compound, symmetry, functional, average acoustic velocity [km/s]
SiTi₃, No. 86, ML-DFT-r2SCAN, 4.49